* BaZnSe2 (P3m1): ML-r2SCAN and r2SCAN+rVV10 total (electronic + ionic) dielectric constant 12.9
* Bi3CrSe6 (R-3): ML-r2SCAN and HSE06 total (electronic + ionic) dielectric constant 38.0
* Ca3Si2O7 (P21/c): ML-r2SCAN meta-GGA total (electronic + ionic) dielectric constant 9.4
* ZnZrO3 (R-3m): ML-PBEsol+U total (electronic + ionic) dielectric constant 24.5
* Mg2Ti3O8 (P4332): ML-r2SCAN0 total (electronic + ionic) dielectric constant 17.4
* Zr2SN2 (I4/mmm): ML-r2SCAN meta-GGA total (electronic + ionic) dielectric constant 24.0
* Co2Te3O8 (C2/m): ML-r2SCAN and HSE06 total (electronic + ionic) dielectric constant 13.0
* CdGa2SnN4 (I-42m): ML-HSEsol total (electronic + ionic) dielectric constant 11.3